| Crystal | Symmetry | Case | Method | Result |
|---|---|---|---|---|
| Ta4O5 | I4/m | (001) surface | ML-RPBE | E_ads(O) from RPBE -1.51 eV |
| yttrium zirconium titanium nitride Y8Zr3TiN11 | I4/mmm, No. 139 | (112) face | ML-r2SCAN | adsorption energy of NH3 calculated with the r²SCAN functional -1.05 eV |
| calcium tin sulfide Ca2SnS3 | P-3m1, No. 164 | (01-13) face | an ML model of the study of adsorption in HSE06+D4 (starting from r2SCAN+rVV10's structures) | adsorption energy ΔE_O calculated with HSE06+D4 1.36 eV |
| NiAu3 | I4/mmm | (112) surface | ML-r2SCAN | adsorption energy of CO calculated with the r²SCAN functional -1.72 eV |
| intermetallic Ba2InCoRh | C2/m, No. 12 | (10-1) face | ML-BEEF-vdW, on RPBE's structures | adsorption energy ΔE_H calculated with the BEEF-vdW functional -0.43 eV |
| intermetallic CrAgAl2 | P4/mmm, No. 123 | (103) face | ML-RPBE | E_ads(N) from RPBE -0.67 eV |
| intermetallic LaGa5 | P6/mmm, No. 191 | (10-11) face | ML-RPBE | E_ads(H) from RPBE 0.14 eV |
| intermetallic CoPd6Pb | P4/mmm, No. 123 | (001) face | ML-RPBE | E_ads(N) from RPBE 0.67 eV |
| Sn2PS2 | R-3m, No. 166 | (01-18) face | ML-r2SCAN | hydrogen adsorption energy calculated with the r²SCAN functional -0.15 eV |
| cesium telluride Cs2Te3 | Pnma, No. 62 | (201) face | ML-RPBE | E_ads(H) from RPBE 0.70 eV |
| intermetallic Y2RuCu | P4/mmm, No. 123 | (112) face | an ML model of the study of adsorption in HSE06+D4 (starting from r2SCAN's structures) | adsorption energy ΔE_C calculated with HSE06+D4 1.43 eV |
| Cu2ScTe2 | P21/m | (001) surface | ML-RPBE | E_ads(N) from RPBE 0.91 eV |
| BaSiO3 | Pnma, No. 62 | (121) face | ML-RPBE | E_ads(N) from RPBE 2.38 eV |
| CuZnGeO4 | P2_1/c, No. 14 | (010) face | an ML model of the study of adsorption in HSE06+D4 (starting from r2SCAN's structures) | E_ads of OH (HSE06+D4) 1.41 eV |
| intermetallic V2ReRu | Fm-3m, No. 225 | (100) face | ML-RPBE | E_ads(N) from RPBE -1.93 eV |
| intermetallic Sr2MgNi2 | Immm, No. 71 | (112) face | ML-RPBE | E_ads(N) from RPBE -0.51 eV |
| Pb2Bi25LaAsS27 | Cm | (001) surface | an ML model of the study of adsorption in HSE06+D4 (starting from r2SCAN's structures) | adsorption energy ΔE_H calculated with HSE06+D4 0.08 eV |
| intermetallic CoAl2In3 | I4/m, No. 87 | (100) face | ML-RPBE | E_ads(H) from RPBE -0.01 eV |
| Ta2V4C3As3 | C2/c | (20-1) surface | ML-RPBE | E_ads(H) from RPBE -0.19 eV |
| intermetallic TiIrBe2 | Fm-3m, No. 225 | (111) face | an ML model of the study of adsorption in HSE06+D4 (starting from r2SCAN's structures) | E_ads of CO (HSE06+D4) -2.61 eV |
| i-MAX Y2W4Al3C3 | - | (11-1) face | ML-r2SCAN | adsorption energy of H2O calculated with the r²SCAN functional -1.10 eV |
| intermetallic Pd2Mn | P-62m, No. 189 | (11-21) face | ML-RPBE | E_ads(H) from RPBE -0.32 eV |
| ordered ScIn0.6Ga0.4O3 | Pnma, No. 62 | (121) face | ML-RPBE | E_ads(H) from RPBE -0.64 eV |
| intermetallic ScAgZn4 | P6/mmm, No. 191 | (10-11) face | ML-RPBE | DFT-RPBE CO adsorption energy -0.81 eV |
| Ti16Ni2Bi2Rh2O43 | Pmn2_1, No. 31 | (010) face | an ML model of the study of adsorption in HSE06 (starting from r2SCAN's structures) | HSE06 adsorption energy of CO -0.79 eV |
| hafnium arsenide Hf2As | C2/m, No. 12 | (201) face | ML-RPBE | DFT-RPBE COOH adsorption energy -2.35 eV |
| TiCo8SiPt3Rh3 | P3m1, No. 156 | (10-13) face | an ML model of the study of adsorption in HSE06+D4 (starting from r2SCAN's structures) | adsorption energy ΔE_S calculated with HSE06+D4 -2.51 eV |
| erbium ruthenium aluminum germanide Er3Ru2AlGe2 | Cmcm, No. 63 | (010) face | ML-BEEF-vdW, on RPBE's structures | adsorption energy ΔE_ads of OH calculated with the BEEF-vdW functional -2.02 eV |
| rubidium mercury sulfide Rb4HgS3 | Cc, No. 9 | (110) face | an ML model of the study of adsorption in HSE06+D4 (starting from r2SCAN+rVV10's structures) | adsorption energy ΔE_H calculated with HSE06+D4 0.42 eV |
| potassium chromium sulfide KCrS2 | P-3m1, No. 164 | (10-12) face | ML-RPBE | DFT-RPBE OH adsorption energy 0.32 eV |
| yttrium rhodium phosphide YRh2P2 | I4/mmm, No. 139 | (103) face | ML-RPBE | E_ads(N) from RPBE -0.04 eV |
| Co7ZnB4 | Amm2 | (100) surface | ML-r2SCAN | adsorption energy of OOH calculated with the r²SCAN functional 2.71 eV |